Note: every value here is a machine-learned estimate of the named method's result; none was calculated or measured. Some random noise has been added.

Note on CaBi2 on Si(001) with interstitial Sc at the interface (remark: an idealized interface): bulk-to-interface transfer energy (dopant energy at the best interface site minus that in the semiconductor) with ML-estimated r2SCAN is -1.9 eV.
Within ML-estimated r2SCAN, the segregation energy (negative when the best interface site is more stable than a site inside the semiconductor) for substitutional S in the interfacial region of W/Si(001) (remark: an idealized interface) comes to -1.9 eV.
In the case of Te at a site normally held by Ge placed at the C49-TiSi2 (C49)-on-Ge(001) interface (remark: an idealized interface), the best-site segregation energy (interface minus semiconductor interior) from ML-estimated r2SCAN is -3.5 eV.
The table lists the ML-estimated r2SCAN segregation energy (best interface site versus semiconductor bulk, negative values favour pile-up) for an interface between YS (relaxed from COD 1539528) and Si(111) containing the Zr interstitial (remark: an idealized interface) as -2.3 eV.
The ML-estimated r2SCAN result for the segregation energy (final minus initial energy as the dopant leaves the semiconductor interior for the best interface site) of Pt at an interstitial site at an interface site in the Nb5Si3/Ge(001) stack (remark: an idealized interface) is -3.0 eV.
ML-estimated r2SCAN best-site segregation energy for a single Mn interstitial in the interfacial region of YIn3/Si(110) (remark: an idealized interface): -1.5 eV.
The value we adopt for the ML-estimated r2SCAN interface segregation energy (lowest-energy interface site minus semiconductor bulk site) of amorphous Y0.6B0.4O1.5 on Si(001) with the Sc interstitial at the interface (remark: an idealized interface; a learned potential made the glass) is about -2.5 eV.
For the Pt_i defect at the interface of Ge(001) with an overlayer of Sb (arsenic type) (remark: an idealized interface), the interface segregation energy (referenced to the dopant inside the semiconductor, negative if the best interface site attracts it) at the ML-estimated r2SCAN level of theory is about -1.9 eV.
Entry for interstitial W at the junction of amorphous SnO2 and Si(001) (remark: an idealized interface; a learned potential made the glass): ML-estimated r2SCAN best-site segregation energy = -0.2 eV.
We report the ML-estimated r2SCAN segregation energy (dopant energy at the best interface site minus that inside the semiconductor) for the Cr interstitial at the boundary between Si(001) and a film of ScGa2 (remark: an idealized interface) as -2.0 eV.
The ML-estimated r2SCAN functional places the solute segregation energy (energy with the dopant at its preferred interface site less that with it in the semiconductor) for Ta at an interstitial site at the plane of contact between Pd2As and Si(001) (remark: an idealized interface) at -1.8 eV.
For reference, the ML-estimated r2SCAN bulk-to-interface segregation energy for the ZrC/SiGe(001) interface with the N_i defect (remark: an idealized interface) is -1.96 eV.
[ML-estimated r2SCAN] The segregation energy per dopant atom for one Li atom in an interstitial position where ZrCr2 meets Si(001) (remark: an idealized interface) is -0.7 eV.
In the case of the Sc interstitial where TaPt2 meets Si(001) (remark: an idealized interface), the segregation energy per dopant atom from ML-estimated r2SCAN is -2.7 eV.
ML-estimated r2SCAN segregation energy per dopant atom for interstitial Pd at the plane of contact between V3Si and SiGe(110) (remark: an idealized interface): about -1.5 eV.
Q: What is the ML-estimated r2SCAN dopant segregation energy (positive if the dopant prefers the semiconductor interior to every interface site) for Pt on SiGe(110) with Mg on a host lattice site at the interface (remark: an idealized interface)? A: -2.6 eV.
In the case of a single Bi atom replacing Ge in the interfacial region of Ca (fcc)/Ge(001) (remark: an idealized interface), the interface segregation energy (lowest-energy interface site minus semiconductor bulk site) from ML-estimated r2SCAN is -1.6 eV.
For As at a site normally held by Si at the boundary between Si(001) and a film of ScCu (remark: an idealized interface), the interfacial segregation energy at the ML-estimated r2SCAN level of theory is -0.8 eV.
